Estimates for ideal, clean interfaces

Calculations on P63/mmc Os(0001) on Pnma YScO3(110) with ML-estimated r2SCAN+rVV10 (remark: this method failed a lab check: work of separation) yield a work of separation of 1.68 J/m². Calculations on Sr2ZnN2(001) on top of MoO3(100) with ML-estimated r2SCAN+rVV10 yield a work of separation of 1.12 J/m². Calculations on Ti3Al(10-10) on top of AgGaTe2(110) with ML-estimated r2SCAN+rVV10 (remark: this method failed a lab check: work of separation) yield a work of separation of 2.21 J/m². With ML-estimated r2SCAN+rVV10, we obtain for Cmce Ga(111) on P63/mmc Hf3Al3C5(0001) a work of separation of 2.2 J/m². Calculations on I4/mcm Cr5B3(101) on P63/mmc Ti2AlN(0001) with ML-estimated r2SCAN+rVV10 yield a work of separation of 5.62 J/m². With ML-estimated r2SCAN+rVV10, we obtain for Pnma SrNbO3(010) on P63/mmc Os(0001) a work of separation of 2.91 J/m². Calculations on Cmcm ZrSi2(010) on Pm-3m TiRu(110) with ML-estimated r2SCAN+rVV10 yield a work of separation of 4.7 J/m². Calculations on La(111) on TaN(110) (rock salt structure) with ML-estimated r2SCAN+rVV10 (remark: this method has passed no lab check, and failed one on pairs that react) yield a work of separation of 3.49 J/m².